Estimated by a model fitted to DFT

crystal; symmetry; system; method; remark; +2/0 ionization level above the VBM [eV]
monoclinic HfO2; P21/c; N_i interstitial beside sodium substituting for hafnium; ML-HSE06; shallow levels aren't counted; 1.04